According to ML-r²SCAN, TlLa5S8 (I-4, no. 82) has an effective hole mass of 0.94 mₑ. According to ML-r²SCAN, Mg4HfN4 (Cmcm, no. 63) has an effective hole mass of 1.80 mₑ. At the ML-r2SCAN+U level, LiBa2(PO4)2 (P2_1, no. 4) shows an effective hole mass of 10.9 mₑ. At the ML-r2SCAN+rVV10 level, C10H6CoN6RbS8 (P-1, no. 2) shows an effective hole mass of 5.4 mₑ. According to ML-r2SCAN+U, Al2O3(OH)3 (P-1) has an effective hole mass of 5.9 mₑ. At the ML-r2SCAN+rVV10 level, VMoTe2Cl2 (P3m1, no. 156) shows an effective hole mass of 2.26 mₑ. At the ML-r2SCAN+rVV10 level, Na2BiPuSe4 (P2/m, no. 10) shows an effective hole mass of 2.28 mₑ. At the ML-r²SCAN level, C10H9IO2S (P-1, no. 2) shows an effective hole mass of 6.4 mₑ. According to ML-r²SCAN, ordered CaFe2Si0.5Ge0.5O6 (Pm, no. 6) has an effective hole mass of 3.7 mₑ. At the ML-r2SCAN+rVV10 level, H28C19N8O12 (C2, no. 5) shows an effective hole mass of 11.4 mₑ. According to ML-r²SCAN, ordered Ba0.5Ca0.5HPO4 (P2_1/c, no. 14) has an effective hole mass of 12.3 mₑ. At the ML-r2SCAN+rVV10 level, HfTeS4 (P2/m, no. 10) shows an effective hole mass of 0.47 mₑ. At the ML-r2SCAN+rVV10 level, BaLaMgRuO6 (I-4) shows an effective hole mass of 3.9 mₑ. At the ML-r2SCAN+rVV10 level, Cs2RbZrZnCl9 (P-3, no. 147) shows an effective hole mass of 5.9 mₑ. According to ML-r2SCAN+rVV10, Sn3Pb2F20 (P42nm) has an effective hole mass of 10.9 mₑ. At the ML-r²SCAN level, Na4MgCl6 (Cmcm, no. 63) shows an effective hole mass of 3.8 mₑ.